Provenance: each value below was estimated by a machine-learned model emulating the named method, and none was calculated or measured. Some random noise has been added.

Estimated neutral-pair binding energy (positive when the pair is more stable than its separate neutral parts) for Br occupying one Si site and Zr occupying one Si site side by side in SiGe, ordered as zinc blende (the real alloy is random) (estimated HSE06): 1.42 eV.
Next is germanium containing interstitial F attached to a vacancy whose nearest neighbours include three Sn, where estimated HSE06 puts the interstitial detachment energy (cost of moving the added interstitial far from the cluster, all species neutral) at 1.34 eV.
Estimated defect-pair binding energy for a single H interstitial in the first coordination shell of the Cd_Si substitutional defect in SiGe, ordered as zinc blende (the real alloy is random) (remark: all defects neutral) (estimated HSE06): about 1.8 eV.
If estimated HSE06 is used for a vacancy decorated with one Bi and one N on adjacent substitutional sites in silicon, the resulting overall cluster binding energy (all species neutral, positive when more stable than the fully separated parts) is about 4.96 eV.
[estimated HSE06] The binding energy (cost of moving the two defects far apart, all species neutral) for a single H interstitial as a nearest neighbour of Br at a site normally held by Si in SiGe is 1.7 eV.
With exchange and correlation described by estimated HSE06, the attachment energy (one extra neutral interstitial joining a neutral cluster, positive if bound) for Ge containing the B interstitial attached to a dopant-vacancy complex of composition BV is 5.5 eV.
If estimated HSE06 is used for a pair of adjacent defects in Ge (Fd-3m) comprising Hf occupying one Ge site and interstitial Zn (remark: all defects neutral), the resulting binding energy is 1.3 eV.
For a complex of substitutional Ga on the Ge site and Se on the Ge sublattice at nearest-neighbour separation in germanium (remark: all defects neutral), we find the estimated HSE06 pair binding energy to be 1.5 eV.
For the total vacancy-dopant binding energy of a vacancy with two Zn and two As on neighbouring lattice sites in germanium (remark: all defects neutral), estimated HSE06 yields about 5.26 eV.
Here the pair stabilization energy (energy saved by combining two neutral defects into a neutral complex) for SiGe with one Hf atom in place of a host Ge atom sitting right next to a single Au atom replacing Ge is given by estimated HSE06 as about 0.3 eV.
The value we adopt for the estimated HSE06 binding energy (energy released when two neutral defects form a neutral pair) of the Bi-on-Ge substitution and Ru on the Si sublattice on neighbouring sites in SiGe, ordered as zinc blende (the real alloy is random) is 1.1 eV.
[estimated HSE06] The interstitial trapping energy for a vacancy decorated with four Bi on adjacent substitutional sites in silicon with interstitial W attached (remark: all defects neutral) is 0.61 eV.
